Estimated by a model fitted to DFT

Crystal & Theory & Remark & Work of interfacial separation [J/m^2] \\
\hline
NbAu$_{2}$ (10$\bar{1}$0) [P6/mmm]/ZrO$_{2}$ (110) [P2$_{1}$/c] interface & estimated r2SCAN+rVV10 & this method failed a lab check: work of separation & 2.61 \\